At the ML-r2SCAN+rVV10 level, TiAl(101) on W2C(101) (ζ-Fe2N structure) (remark: this method failed a lab check) shows a work of separation (WoS) of 4.25 J/m2.